orthorhombic rhodium platinum silicide Rh3PtSi2 in Pmc21, #26 | ML-DFT (r2SCAN) | bulk modulus B_0 239 GPa
orthorhombic intermetallic Y4IrAl3 in Pmm2, #25 | ML-DFT (r2SCAN) (remark: without LO-TO splitting) | highest optical phonon frequency at Γ 301 cm-1
a-GeO2-Al2O3-HfO2 (molar ratio 70.3:21.2:8.5) | ML-r2SCAN+rVV10 (remark: a learned potential made the glass) | energy of formation -2.32 eV atom⁻¹
MgMoC2 in P21/c, (10-1) surface | ML-DFT (r2SCAN) | surface formation energy 1.32 J m-2
MnAu6Zn in P4/mmm | ML-DFT (r2SCAN) | predicted E_gap 0.00 eV
Ir(111) contact to 1L-Bi2Se3 | ML-r2SCAN+rVV10 | unrelaxed work of adhesion 1.30 J m-2
tetragonal Sr2TeSeF2 in P4/nbm, #125 | ML-DFT (r2SCAN) | average linear thermal expansion coefficient at 300 K 20.7 ppm/°C
tetragonal intermetallic Ti8RhCu3 in P4/mmm, #123 | ML-r2SCAN+rVV10 | bulk modulus B_0 148 GPa
monoclinic bismuth nickel fluoride Bi2NiF8 in C2/m, #12 | ML-r2SCAN+U and HSE06 | static dielectric constant κ 15.5
monoclinic ordered MgSe0.875S0.125 in C2, #5 | ML-DFT (r2SCAN) | bulk modulus B_0 51.1 GPa
GaNi2SbO6 in R3, at 300 K | ML-r2SCAN+U | isotope-pure lattice thermal conductivity (LTC) 14.2 W/m·K
crystalline Ni3SrN4/amorphous HfO2 stack, with 2 interfacial O atoms per nm² | ML-DFT (r2SCAN) (remark: a learned potential made the glass) | unrelaxed W_sep 2.69 J m-2